## Li6O(VO4)Cl in F-43m
ML-hybrid DFT (HSE06) results
optical birefringence: 0.000

## CaGa3P3SO16 in No. 160, at 300 K
ML-DFT (r2SCAN) results
κ_lat (grain size 100 nm): 1.61 W m⁻¹ K⁻¹